Crystal	Space group	Case	Method	Remark	Trap level E_t − E_v (0/+) [eV]
tetragonal GaZn2AgSe4	I-42m, no. 121	substitutional Si impurity at the Ga site (Si_Ga)	ML-r2SCAN with HSE06 band edges	further charges may be stable	1.82
tetragonal ZnCdGe2P4	I-4, no. 82	substitutional vanadium impurity at the Zn site	ML-HSE06	further charges may be stable	0.77
monoclinic BaZn2As2O8	P21/c, no. 14	substitutional Cr impurity at the As site (Cr_As)	ML-r2SCAN with HSE06 band edges	further charges may be stable	3.00
Al2AsP	P-4m2	O on P's site	ML-DD-RSH-CAM	further charges may be stable	1.53